Compound & Symmetry & Method & Electron mass (along c) [m_e] \\
\hline
K4Ce3YS8 & P1 & ML-r2SCAN+rVV10 & 3.0 \\
BaNbB$_{2}$O$_{6}$ & R$\bar{3}$ & ML-r2SCAN & 6.4 \\
Zn$_{2}$AgSr$_{2}$P$_{3}$ & P6$_{3}$/mmc & ML-r2SCAN & 1.39 \\
NbPO$_{4}$ & Pna2$_{1}$ & ML-r2SCAN & 1.64 \\
K3Ce3HfS8 & R-3m & ML-r2SCAN+rVV10 & 1.30 \\
MoMg$_{2}$CaN$_{4}$ & Pmn2$_{1}$ & ML-r2SCAN & 2.32 \\
Na2SrCa7As4P2 & P-4m2 & ML-r2SCAN+rVV10 & 0.63 \\
RhSi2O(VO4)3 & P321 & ML-r2SCAN & 4.6 \\
F2PaI2Cl4 & I4/mmm & ML-r2SCAN+rVV10 & 2.9 \\
SnNaSbO$_{3}$ & P3m1 & ML-r2SCAN+rVV10 & 0.91 \\
VThO$_{4}$Br & C2/m & ML-r2SCAN & 1.34 \\
PbHfO$_{4}$ & I$\bar{4}$m2 & ML-r2SCAN & 0.57 \\
scheelite SmVO$_{4}$ & - & ML-r2SCAN & 8.1 \\
Nb$_{2}$SrS$_{6}$ & P321 & ML-r2SCAN+U & 1.49 \\
Ca$_{2}$PO$_{4}$Cl & Pna2$_{1}$ & ML-r2SCAN & 0.53 \\
AgSO4 & Pnma & ML-r2SCAN & 3.1 \\